# A fitted model's guesses for possibly hypothetical materials

With ML-r²SCAN with HSE06's shift, we obtain for glassy Hf0.66Zr0.34OxNy (N/(N+O) = 0.13) (remark: a learned potential made the glass; this method failed a lab check) a predicted Tauc gap of 4.01 eV. With ML-r²SCAN with HSE06's shift, we obtain for glassy As33In14Se53 (remark: a learned potential made the glass; this method failed a lab check) a predicted Tauc gap of 1.38 eV. Calculations on glassy As12Ge38Sb14Te36 with ML-r²SCAN with HSE06's shift (remark: a learned potential made the glass; this method failed a lab check) yield a predicted Tauc gap of 0.37 eV. Calculations on amorphous In53Nb32La15 oxide with ML-r²SCAN with HSE06's shift (remark: a learned potential made the glass; this method failed a lab check) yield a predicted Tauc gap of 3.90 eV. Calculations on glassy Si0.83B0.17OxNy (N/(N+O) = 0.54) with ML-r²SCAN with HSE06's shift (remark: a learned potential made the glass; this method failed a lab check) yield a predicted Tauc gap of 4.97 eV. With ML-r²SCAN with HSE06's shift, we obtain for glassy Nb0.84Zr0.11Si0.05O2.42 (remark: a learned potential made the glass; this method failed a lab check) a predicted Tauc gap of 4.20 eV. Calculations on glassy Si0.54Ca0.46OxNy (N/(N+O) = 0.3) with ML-r²SCAN with HSE06's shift (remark: a learned potential made the glass; this method failed a lab check) yield a predicted Tauc gap of 5.10 eV. With ML-r²SCAN with HSE06's shift, we obtain for amorphous Al12Se44Te44 (remark: a learned potential made the glass; this method failed a lab check) a predicted Tauc gap of 0.75 eV. With ML-r²SCAN with HSE06's shift, we obtain for glassy As17Se83 (remark: a learned potential made the glass; this method failed a lab check) a predicted Tauc gap of 1.49 eV. Calculations on amorphous As37Te23Si6Se34 with ML-r²SCAN with HSE06's shift (remark: a learned potential made the glass; this method failed a lab check) yield a predicted Tauc gap of 1.13 eV. With ML-r²SCAN with HSE06's shift, we obtain for glassy Ge39Sb19Te42 (remark: a learned potential made the glass; this method failed a lab check) a predicted Tauc gap of 0.36 eV. With ML-r²SCAN with HSE06's shift, we obtain for glassy Si0.6Hf0.28Al0.12O1.94 (remark: a learned potential made the glass; this method failed a lab check) a predicted Tauc gap of 6.21 eV. With ML-r²SCAN with HSE06's shift, we obtain for amorphous Li25As37Te38 (remark: a learned potential made the glass; this method failed a lab check) a predicted Tauc gap of 1.05 eV. Calculations on glassy Bi0.88Ti0.12O1.56 with ML-r²SCAN with HSE06's shift (remark: a learned potential made the glass; this method failed a lab check) yield a predicted Tauc gap of 3.11 eV. Calculations on glassy Si0.56Al0.26B0.12Zr0.06O1.81 with ML-r²SCAN with HSE06's shift (remark: a learned potential made the glass; this method failed a lab check) yield a predicted Tauc gap of 6.00 eV. With ML-r²SCAN with HSE06's shift, we obtain for glassy Ta0.83W0.17O2.585 (remark: a learned potential made the glass; this method failed a lab check) a predicted Tauc gap of 4.29 eV. With ML-r²SCAN with HSE06's shift, we obtain for glassy As9Ga59S15Se17 (remark: a learned potential made the glass; this method failed a lab check) a predicted Tauc gap of 1.11 eV. Calculations on glassy LaOxNy (N/(N+O) = 0.68) with ML-r²SCAN with HSE06's shift (remark: a learned potential made the glass; this method failed a lab check) yield a predicted Tauc gap of 2.48 eV. With ML-r²SCAN with HSE06's shift, we obtain for amorphous Si50Ge21Se29 (remark: a learned potential made the glass; this method failed a lab check) a predicted Tauc gap of 1.19 eV. With ML-r²SCAN with HSE06's shift, we obtain for glassy Hf0.6Ti0.4OxNy (N/(N+O) = 0.26) (remark: a learned potential made the glass; this method failed a lab check) a predicted Tauc gap of 3.35 eV. Calculations on glassy Si0.56Ba0.36Sr0.08OxNy (N/(N+O) = 0.35) with ML-r²SCAN with HSE06's shift (remark: a learned potential made the glass; this method failed a lab check) yield a predicted Tauc gap of 4.22 eV. Calculations on glassy Si0.58Ta0.31Al0.11O2.1 with ML-r²SCAN with HSE06's shift (remark: a learned potential made the glass; this method failed a lab check) yield a predicted Tauc gap of 5.17 eV. With ML-r²SCAN with HSE06's shift, we obtain for amorphous In55Ge21S15Zn9 oxide (remark: a learned potential made the glass; this method failed a lab check) a predicted Tauc gap of 2.99 eV. Calculations on glassy Si0.32Zr0.24Al0.22Y0.22O1.78 with ML-r²SCAN with HSE06's shift (remark: a learned potential made the glass; this method failed a lab check) yield a predicted Tauc gap of 5.68 eV. Calculations on glassy Nb0.69Te0.31O2.345 with ML-r²SCAN with HSE06's shift (remark: a learned potential made the glass; this method failed a lab check) yield a predicted Tauc gap of 3.81 eV. With ML-r²SCAN with HSE06's shift, we obtain for amorphous Ge9Se70Te21 (remark: a learned potential made the glass; this method failed a lab check) a predicted Tauc gap of 1.11 eV. With ML-r²SCAN with HSE06's shift, we obtain for glassy Ta0.59Pb0.32Ti0.09O1.975 (remark: a learned potential made the glass; this method failed a lab check) a predicted Tauc gap of 4.11 eV. With ML-r²SCAN with HSE06's shift, we obtain for glassy Ti0.44Ta0.4Si0.16O2.2 (remark: a learned potential made the glass; this method failed a lab check) a predicted Tauc gap of 4.32 eV. With ML-r²SCAN with HSE06's shift, we obtain for glassy Al0.54P0.23Ti0.23O1.845 (remark: a learned potential made the glass; this method failed a lab check) a predicted Tauc gap of 4.39 eV. With ML-r²SCAN with HSE06's shift, we obtain for glassy Al0.62Hf0.22Sc0.16OxNy (N/(N+O) = 0.5) (remark: a learned potential made the glass; this method failed a lab check) a predicted Tauc gap of 3.90 eV. Calculations on glassy Hf36S41Sn5Te18 with ML-r²SCAN with HSE06's shift (remark: a learned potential made the glass; this method failed a lab check) yield a predicted Tauc gap of 1.97 eV. Calculations on glassy Zr0.41Hf0.32Si0.27O2 with ML-r²SCAN with HSE06's shift (remark: a learned potential made the glass; this method failed a lab check) yield a predicted Tauc gap of 5.41 eV.